Output of a DFT surrogate

lutetium niobate (LuNbO₄) (C2/c), 300 K
functional: ML-r2SCAN meta-GGA
heat capacity weighted anharmonic linewidth percent of frequency: 2.49

BaCa₂CuF₈ (R3), 300 K
functional: ML-r2SCAN meta-GGA
frequency below which heat is carried (50%): 43.4 cm-1

OSb₂Te₄ (C2/m)
functional: ML-r2SCAN+rVV10
hydrostatic bulk modulus: 20 GPa

Na₃La₄AgSe₄O₄ (P4/nmm)
functional: ML-r2SCAN meta-GGA
widest phonon gap: 23 cm-1

BaZn2P2O8 (P-3)
functional: ML-r2SCAN meta-GGA
universal anisotropy index: 0.56

Fe₂₀SiSn₃Sb₈ (P4̄m2)
functional: ML-r2SCAN+rVV10
net moment: 1.566 μB per atom

Rb₂Nb₂Cr₅B₂O₂₂ (I4mm)
functional: ML-r2SCAN+U
elastic constant (C33): 56 GPa

Y₅RuRh₄ (P4/mmm)
functional: ML-r2SCAN meta-GGA
elastic constant (C33): 182 GPa

HfIn2Ag2GeSe8 (Cm), at 300 K
functional: ML-r2SCAN+rVV10
frequency below which heat is carried (50%): 19.4 cm-1

TiPd₂Zn (I4/mmm)
functional: ML-r2SCAN meta-GGA
reflectance (633 nm): 53.7 %

BaSnTe2 (P21/c), at 300 K
functional: ML-r2SCAN+rVV10
frequency below which heat is carried (90%): 74.2 cm-1

BaNi₅ (P6/mmm)
functional: ML-r2SCAN meta-GGA
log moment slope with log volume: 1.19

Sr₂PtSnO₆ (P1̄)
functional: ML-r2SCAN + spin-orbit coupling
valence spin splitting coefficient α: 0.0000 eV Å

calcium zinc oxysulfide (CaZnOS) (P6₃mc), 300 K
functional: ML-r2SCAN meta-GGA
median speed (heat carriers): 2.83 km/s

Ta₂Hf₂Al (C2/c)
functional: ML-r2SCAN meta-GGA
interband ε2 (1.25 eV): 36.3

MgGe₂O₅ (Cmcm)
functional: ML-r2SCAN meta-GGA
vibrational free energy (1000 K): -162 meV/atom